HgNbN (space group P21/m), neutral N vacancy, N-rich / ML-r²SCAN / ΔE$_f$: 2.86 eV
Sc$_2$GeP (space group R$\bar{3}$m), point defect Vac$_\text{Ge}^{0}$, Ge-rich / ML-r²SCAN / ΔE$_f$: 1.31 eV
NdBiO4 (space group P21/c), neutral Bi vacancy, Bi-rich / ML-r²SCAN / ΔE$_f$: 7.52 eV
Sr20Te7As4S7 (space group Ia-3), neutral Te vacancy, Te-rich / ML-r²SCAN / ΔE$_f$: 4.48 eV
NaV2O4 (space group I41/a), neutral O vacancy, O-rich / ML-r²SCAN+U / ΔE$_f$: 4.85 eV
CuAlTe2 (space group I-42d), neutral Te vacancy, Te-rich / ML-r²SCAN+rVV10 / ΔE$_f$: 3.25 eV
AlRh$_2$Zn (space group Fm$\bar{3}$m), point defect Vac$_\text{Rh}^{0}$, Rh-rich / ML-r²SCAN / ΔE$_f$: 2.08 eV
Ca$_3$MgO (space group Pm$\bar{3}$m), point defect Vac$_\text{Mg}^{0}$, Mg-rich / ML-r²SCAN / ΔE$_f$: 1.08 eV
Ni2HgGeS4 (space group I-42m), neutral S vacancy, S-rich / ML-r²SCAN / ΔE$_f$: 1.84 eV
SrSiN2 (space group I-42d), neutral N vacancy, N-rich / ML-r²SCAN / ΔE$_f$: 4.98 eV
Ho$_8$Ge$_5$Pt$_2$Se$_{12}$ (space group Cmmm), point defect Vac$_\text{Se}^{0}$, Se-rich / ML-r²SCAN+rVV10 / ΔE$_f$: 3.14 eV
CaGe$_3$ (space group R$\bar{3}$m), point defect Vac$_\text{Ge}^{0}$, Ge-rich / ML-r²SCAN / ΔE$_f$: 0.27 eV